Task: estimate the ML-r2SCAN+rVV10 result for the (010) surface of VSb2Se4 in C2/m.
Answer: ionization potential (IP) 4.59 eV